Machine-learning estimates, not calculations

surrogate HSE06 run on monoclinic ZrO2, W-on-Zr substitution and Cr at an interstitial site side by side finished: energy lowering upon pairing, W_Zr(0) + Cr_i(+1) → W_Zr–Cr_i(+1) = 0.59 eV
ML-HSE06 run on bixbyite In2O3, nearest-neighbour pair of a single Zn atom replacing In and the Ca-on-In substitution finished: binding energy (positive if they attract) (Fermi level at mid-gap) = -0.09 eV
ML-estimated HSE06 run on diamond, Bi replacing a C atom paired with an extra, interstitial Li atom finished: equilibrium binding energy at the valence band's top = -0.31 eV
ML-HSE06 run on monoclinic HfO2 [P21/c], complex of a vacant Hf site and a Na atom at an interstitial site finished: binding energy (positive if they attract) (v_Hf(-1) + Na_i(+1) → v_Hf–Na_i(0)) = 2.39 eV
surrogate HSE06 run on beta-Ga2O3 [C2/m], Cd in place of one Ga atom paired with a vacancy on the Ga site finished: energy released by the reaction Cd_Ga(-1) + v_Ga(-1) → Cd_Ga–v_Ga(-2) = -0.26 eV
ML-HSE06 run on Hf0.5Zr0.5O2 in hafnia's polar orthorhombic form, with Hf and Zr in alternate (001) planes, Al_Hf-Ge_Zr complex finished: neutral binding energy = 0.36 eV
estimated HSE06 run on In0.5Ga0.5As, with In and Ga in alternate (001) planes (the real alloy is mostly random), substitutional Sc on the Ga site in the first coordination shell of one Ti atom in place of a host Ga atom finished: neutral complex dissociation energy = 0.02 eV
ML-predicted HSE06 run on sapphire (Al2O3), C on the Al sublattice directly beside substitutional In on the Al site finished: binding energy associated with C_Al(-3) + In_Al(-2) → C_Al–In_Al(-5) = 2.41 eV
ML-predicted HSE06 run on diamond cubic Si [Fd-3m], As on the Si sublattice in the first coordination shell of the Cr interstitial finished: binding energy with the Fermi level at mid-gap = -0.41 eV
ML-HSE06 run on cubic ZnS, nearest-neighbor pair of Sr in place of one Zn atom and N in place of one S atom finished: reaction energy gain for N_S(0) + Sr_Zn(0) → N_S–Sr_Zn(0) = 0.63 eV
ML-HSE06 run on 3C-SiC, Al on C's site next to Ge on Si's site finished: reaction energy gain for Al_C(+2) + Ge_Si(0) → Al_C–Ge_Si(+2) = 0.23 eV
ML-HSE06 run on rhombohedral LaAlO3 [R-3c], Sb_La-H_i complex finished: binding energy evaluated at the conduction band's bottom = 0.77 eV